# A fitted model's guesses for materials that may not exist (not calculations)

We ran ML-r²SCAN on BPaRh₆ [P1, triclinic] and found that its cohesive energy is 6.12 eV/atom.
We ran ML-r2SCAN shifted to the HSE06 gap on Li₄YMnCrO₈ [P1, triclinic] and found that its optical absorption coefficient for vertical transitions at a wavelength of 589 nm is 0.0 per μm.
We ran ML-HSE on Ra4IrO6 [P-3] and found that its DOS effective mass m*_DOS (holes) is 3.65 m_e.
We ran ML-r2SCAN+rVV10 on RaCdIn₄Se₄S₄ [F-43m, cubic] and found that its total magnetic moment per atom is 0.000 Bohr magnetons per atom.
When Li2AgVS4 [P-42m] is calculated with ML-r2SCAN+rVV10 and r2SCAN, the maximum thickness-shear-mode (TSM) coupling coefficient k² is 1.4 %.
When intermetallic Y₃PdGa₅ [P-62m, hexagonal] is calculated with ML-r²SCAN, the ε_2 at 1.25 eV excluding the intraband (Drude) term is 26.8.
When Ba₃LaBiTe₆ (barium lanthanum bismuth telluride) [R-3c, rhombohedral] is calculated with ML-r2SCAN+rVV10, the phonon free energy at 600 K is -263 meV per atom.
We ran ML-r2SCAN with spin–orbit coupling on KInGeCl₆ [P-31c, trigonal] and found that its spin-splitting strength α in the conduction band is 0.0000 eV Å.